Estimates for ideal, clean interfaces

Crystal & Method & Remark & Interface separation energy [J/m^2] \\
\hline
L12 NbRh$_{3}$(100)/cubic GaAs(110) & ML-estimated r2SCAN+rVV10 & this method failed a lab check: work of separation & 3 \\
R-3c LaCuO3(11-20) on P4/mmm MnAl(001) & ML-estimated r2SCAN+rVV10 & - & 4.3 \\
cubic TiIr$_{3}$(110)/rock-salt ThP(100) & ML-estimated r2SCAN+rVV10 & - & 3.5 \\
trigonal SiTe$_{2}$(0001)/trigonal GaAsO$_{4}$(0001) & ML-estimated r2SCAN+rVV10 & this method failed a lab check: work of separation & 0.4 \\
hexagonal AlB$_{2}$(10-12)/rhombohedral NiS(11-20) & ML-estimated r2SCAN+rVV10 & - & 1.9 \\
cubic Laves phase PrPt$_{2}$(110)/orthorhombic CaTiO$_{3}$(001) & ML-estimated r2SCAN+rVV10 & this method failed a lab check: work of separation & 1.8 \\
tetragonal Zr$_{2}$Ni(211)/rhombohedral KNdTe$_{2}$(10-14) & ML-estimated r2SCAN+rVV10 & this method failed a lab check: work of separation & 1.4 \\
Fm-3m Pt(110) on I4/m Nb5Se4(100) & ML-estimated r2SCAN+rVV10 & - & 2.6 \\